Estimates for ideal, clean interfaces

Task: estimate the ML-r2SCAN+rVV10 result for LaRh2 (100)/cubic LaAlO3 (100) (remark: this method failed a lab check: work of separation).
Answer: work of separation 2.14 J/m²

Q: What does ML-r2SCAN+rVV10 give for TiS2 (0001)/UO3 (110)?
A: The work of separation is 0.22 J/m².

Task: estimate the ML-r2SCAN+rVV10 result for RbAlF4 (100)/Cu3PSe4 (110).
Answer: work of separation 0.29 J/m²

Task: estimate the ML-r2SCAN+rVV10 result for P4/mmm FeNi(101) on P63/mmc Ru2B3(10-11).
Answer: work of separation 4.58 J/m²

Task: estimate the ML-r2SCAN+rVV10 result for YNi2 (111)/Cs (111).
Answer: work of separation 0.76 J/m²

Task: estimate the ML-r2SCAN+rVV10 result for Ni3Sn4 (20-1)/LaOF (101) (remark: this method failed a lab check: work of separation).
Answer: work of separation 0.7 J/m²

Q: What does ML-r2SCAN+rVV10 give for RbF (100)/K2Se (111)?
A: The work of separation is 0.22 J/m².

Task: estimate the ML-r2SCAN+rVV10 result for ScRh3 (100)/BaSrTi2O6 (110) [perovskite (100)] (remark: this method failed a lab check: work of separation).
Answer: work of separation 2.81 J/m²

Q: What does ML-r2SCAN+rVV10 give for P63/mmc PdTe(10-10) on Fm-3m Na2Se(110) (remark: this method failed a lab check: work of separation)?
A: The work of separation is 0.39 J/m².

Q: What does ML-r2SCAN+rVV10 give for Rb2O (110)/SrZrN2 (10-14)?
A: The work of separation is 0.67 J/m².

Task: estimate the ML-r2SCAN+rVV10 result for Cd (10-10)/Nb3Ge (110).
Answer: work of separation 2.74 J/m²

Q: What does ML-r2SCAN+rVV10 give for Pt (110)/LaZn5 (10-10)?
A: The work of separation is 4.76 J/m².